Surrogate-model predictions

When interstitial H next to interstitial vanadium (V, which isn't a vacancy) in monoclinic HfO2 (P21/c) is calculated with estimated HSE06 (remark: shallow levels aren't counted), the transition level ε(-1/0) measured down from the CBM is 1.15 eV.
When Mg_C + V_C complex, q = -1 in 4H-SiC is calculated with estimated r2SCAN, the diffusion barrier is 4.62 eV.